Surrogate-model predictions

{"formula": "TiGa3 (101) on a Ta2N (10-10) substrate", "xc": "estimated r2SCAN+rVV10", "interface separation energy [J m-2]": 3.4}
{"formula": "P63/mmc TlInS2(0001) on Pnnm RuP2(010)", "xc": "estimated r2SCAN+rVV10", "interface separation energy [J m-2]": 0.6}